Estimated by a model fitted to DFT

- orthorhombic SiS₂(110)/cubic CuBr(100) junction: ML-estimated r²SCAN+rVV10 ideal work of separation 0.3 J/m²
- tetragonal Nb₅Si₃(110)/half-Heusler TaRuSb(110) junction: ML-estimated r²SCAN+rVV10 (remark: this method failed a lab check: work of separation) ideal work of separation 3.3 J/m²
- cubic NdSe(100)/fcc Cu(111) junction: ML-estimated r²SCAN+rVV10 ideal work of separation 1.7 J/m²
- trigonal Sb₂Te(0001)/cubic RuAl(111) junction: ML-estimated r²SCAN+rVV10 ideal work of separation 3.4 J/m²
- tetragonal YSi₂(001)/cubic TaC(100) junction: ML-estimated r²SCAN+rVV10 ideal work of separation 1.5 J/m²
- Fe2P-type Pd₂Si(0001)/rhombohedral NaScO₂(0001) junction: ML-estimated r²SCAN+rVV10 (remark: this method failed a lab check: work of separation) ideal work of separation 0.7 J/m²
- body-centered cubic Ta(110)/tetragonal Sr₄P₂O(101) junction: ML-estimated r²SCAN+rVV10 (remark: this method failed a lab check: work of separation) ideal work of separation 1.8 J/m²
- tetragonal Y₂BiO₂(001)/tetragonal Pt₂Si(100) junction: ML-estimated r²SCAN+rVV10 ideal work of separation 3 J/m²
- hexagonal CrSb(101̄0)/hexagonal TaSi₂(0001) junction: ML-estimated r²SCAN+rVV10 ideal work of separation 2.5 J/m²
- monoclinic CuAl(101̄)/CuAu-I-type MnPt(001) junction: ML-estimated r²SCAN+rVV10 ideal work of separation 3.4 J/m²
- cubic LaCd(100)/cubic TiN(100) junction: ML-estimated r²SCAN+rVV10 ideal work of separation 1.6 J/m²
- cubic YZn(110)/cubic FeNi₃(111) junction: ML-estimated r²SCAN+rVV10 ideal work of separation 3.6 J/m²
- B2 HoHg(110)/orthorhombic YF₃(010) junction: ML-estimated r²SCAN+rVV10 (remark: this method failed a lab check: work of separation) ideal work of separation 0.8 J/m²
- P-6m2 NbN(10-10) on P63/mcm Ti5Si3(10-10): ML-estimated r²SCAN+rVV10 ideal work of separation 4.1 J/m²
- cubic ZrRu(100)/tetragonal NbP(001) junction: ML-estimated r²SCAN+rVV10 ideal work of separation 5.7 J/m²
- tetragonal FePt(100)/cubic RbCl(110) junction: ML-estimated r²SCAN+rVV10 (remark: this method failed a lab check: work of separation) ideal work of separation 0.7 J/m²
- rhombohedral NaHoS₂(101̄4)/tetragonal CuInSe₂(110) junction: ML-estimated r²SCAN+rVV10 ideal work of separation 0.6 J/m²
- tetragonal FePt(001)/SiO₂(110) [I4̄2d] junction: ML-estimated r²SCAN+rVV10 (remark: this method failed a lab check: work of separation) ideal work of separation 2.1 J/m²
- orthorhombic perovskite SrNbO₃(010)/monoclinic Pb₂O₃(101̄) junction: ML-estimated r²SCAN+rVV10 (remark: this method failed a lab check: work of separation) ideal work of separation 3.2 J/m²
- cubic TmMg(100)/monoclinic CoGe(001) junction: ML-estimated r²SCAN+rVV10 ideal work of separation 3.9 J/m²
- orthorhombic MgGeN₂(010)/monoclinic YTaO₄(001) junction: ML-estimated r²SCAN+rVV10 ideal work of separation 2.5 J/m²
- Ce(111) on top of Nb-terminated 211 MAX-structured Nb₂AlC(0001): ML-estimated r²SCAN+rVV10 (remark: this method has passed no lab check, and failed one on pairs that react) ideal work of separation 3.4 J/m²
- P63/mmc Ti2InN(0001) on P63/mmc CrSb(10-10): ML-estimated r²SCAN+rVV10 ideal work of separation 3.1 J/m²
- rhombohedral NaInS₂(101̄4)/tetragonal SrMoO₄(001) junction: ML-estimated r²SCAN+rVV10 ideal work of separation 0.7 J/m²